# Neural-network predictions for materials that may not exist

Q: What does ML-r2SCAN with spin–orbit coupling give for H22C17N2O7 (space group P-1, triclinic)?
A: The spin-orbit-induced spin splitting in the conduction band is 0.0 meV.

Q: What does ML-r2SCAN with spin–orbit coupling give for Al2Pb2Ge2O9 (space group Pna21, orthorhombic)?
A: The spin-orbit-induced spin splitting in the conduction band is 0.2 meV.

Q: What does ML-r2SCAN with spin–orbit coupling give for AuYSrOS2 (space group Cmcm, orthorhombic)?
A: The spin-orbit-induced spin splitting in the conduction band is 0.0 meV.

Task: estimate the ML-r2SCAN with spin–orbit coupling result for Hg3NbTiO2F11 (space group P63, hexagonal).
Answer: spin-orbit-induced spin splitting in the conduction band 0.0 meV

Task: estimate the ML-r2SCAN with spin–orbit coupling result for Ta3K9Po2TeSe9 (space group P21, monoclinic).
Answer: spin-orbit-induced spin splitting in the conduction band 5.8 meV

Q: What does ML-r2SCAN with spin–orbit coupling give for BeLi2As2O7 (space group P42/mnm, tetragonal)?
A: The spin-orbit-induced spin splitting in the conduction band is 0.0 meV.

Task: estimate the ML-r2SCAN with spin–orbit coupling result for Ba2AsF (space group Cmce, orthorhombic).
Answer: spin-orbit-induced spin splitting in the conduction band 0.0 meV

Task: estimate the ML-r2SCAN with spin–orbit coupling result for BaInBO3F2 (space group P63/m, hexagonal).
Answer: spin-orbit-induced spin splitting in the conduction band 0.0 meV

Q: What does ML-r2SCAN with spin–orbit coupling give for P6H8Na2O11Se2 (space group P-1, triclinic)?
A: The spin-orbit-induced spin splitting in the conduction band is 0.0 meV.

Task: estimate the ML-r2SCAN with spin–orbit coupling result for YPr2I9O27 (space group Cm, monoclinic).
Answer: spin-orbit-induced spin splitting in the conduction band 25.5 meV

Q: What does ML-r2SCAN with spin–orbit coupling give for CuRb2KO2 (space group I4/mmm, tetragonal)?
A: The spin-orbit-induced spin splitting in the conduction band is 0.0 meV.

Q: What does ML-r2SCAN with spin–orbit coupling give for Zr4CaN6 (space group Cmcm, orthorhombic)?
A: The spin-orbit-induced spin splitting in the conduction band is 0.0 meV.